Be2GeO4 (space group No. 57), oxygen vacancy (VO) by ML-r2SCAN with HSE06 band edges (remark: further charges may be stable) => trap level Et − Ev (+/0) 2.69 eV
GdSbO4 (space group P2/c), interstitial Sb by ML-HSE (remark: further charges may be stable) => trap level Et − Ev (+/0) 3.95 eV
TiO2 (space group No. 141), germanium dopant on a titanium site (GeTi) by ML-HSE (remark: further charges may be stable) => trap level Et − Ev (+/0) 0.63 eV
Ti3Ca2O8 (space group No. 12), hydrogen interstitial (H(i)) by ML-r2SCAN with HSE06 band edges (remark: further charges may be stable) => trap level Et − Ev (+/0) 3.79 eV
high-temperature BaGeO3, antimony dopant on a germanium site (SbGe) by ML-HSE (remark: further charges may be stable) => trap level Et − Ev (+/0) 3.69 eV
ZnCO3 (space group No. 167), hydrogen interstitial (H(i)) by ML-r2SCAN with HSE06 band edges (remark: further charges may be stable) => trap level Et − Ev (+/0) 3.72 eV
InZnAgSe3 (space group No. 8), selenium-on-zinc antisite defect (SeZn) by ML-HSE (remark: further charges may be stable) => trap level Et − Ev (+/0) 0.13 eV
CdNaAsO4 (space group No. 62), oxygen self-interstitial (O(i)) by ML-r2SCAN with HSE06 band edges (remark: further charges may be stable) => trap level Et − Ev (+/0) 1.24 eV
ordered ZnSnAs1.5P0.5 (space group No. 5), antimony dopant on a tin site (SbSn) by ML-r2SCAN+rVV10 with HSE06 band edges (remark: further charges may be stable) => trap level Et − Ev (+/0) 0.94 eV
Si3H4PbI3N5 (space group No. 8), nitrogen-on-hydrogen antisite defect (NH) by ML-r2SCAN with HSE06 band edges (remark: further charges may be stable) => trap level Et − Ev (+/0) 0.52 eV
Al4B6O15 (space group R3), Ho on Al's site by ML-r2SCAN with HSE06 band edges (remark: further charges may be stable; 4f levels left out) => trap level Et − Ev (+/0) 1.20 eV
CaTaAsO6 (space group P-31c), As vacancy by ML-HSE (remark: further charges may be stable) => trap level Et − Ev (+/0) 1.76 eV
Li2CN2 (space group I4/mmm), Ni on Li's site by ML-r2SCAN with HSE06 band edges (remark: further charges may be stable) => trap level Et − Ev (+/0) 2.28 eV
BeZr4Mg3O12 (space group No. 7), fluorine dopant on an oxygen site (FO) by ML-r2SCAN with HSE06 band edges (remark: further charges may be stable) => trap level Et − Ev (+/0) 5.06 eV
LiNbO3 (space group R-3), Cl on O's site by ML-HSE (remark: further charges may be stable) => trap level Et − Ev (+/0) 4.10 eV
Y4GaN5 (space group P21/c), Co on Ga's site by ML-r2SCAN with HSE06 band edges (remark: further charges may be stable) => trap level Et − Ev (+/0) 0.83 eV
ordered GaAs0.5P0.5 (space group No. 122), phosphorus-on-gallium antisite defect (PGa) by ML-r2SCAN+rVV10 with HSE06 band edges (remark: further charges may be stable) => trap level Et − Ev (+/0) 1.03 eV
GaBi2AgS5 (space group No. 36), silicon dopant on a gallium site (SiGa) by ML-r2SCAN with HSE06 band edges (remark: further charges may be stable) => trap level Et − Ev (+/0) 1.77 eV
Bi2Te2S (space group No. 166), nickel dopant on a bismuth site (NiBi) by ML-r2SCAN+rVV10 with HSE06 band edges (remark: further charges may be stable) => trap level Et − Ev (+/0) 0.01 eV
KSb (space group No. 14), selenium dopant on an antimony site (SeSb) by ML-r2SCAN+rVV10 with HSE06 band edges (remark: further charges may be stable) => trap level Et − Ev (+/0) 0.53 eV
AlLu3O6 (space group No. 206), aluminum vacancy (VAl) by ML-HSE (remark: further charges may be stable) => trap level Et − Ev (+/0) 0.83 eV
KNa2AlO3 (space group Pmmn), Pr on Na's site by ML-HSE (remark: further charges may be stable; 4f levels left out) => trap level Et − Ev (+/0) 4.67 eV
HfGe3O8 (space group No. 1), niobium dopant on a hafnium site (NbHf) by ML-r2SCAN with HSE06 band edges (remark: further charges may be stable) => trap level Et − Ev (+/0) 3.71 eV
ordered ZnSe0.5Te0.5 (space group No. 115), aluminum dopant on a zinc site (AlZn) by ML-HSE (remark: further charges may be stable) => trap level Et − Ev (+/0) 2.02 eV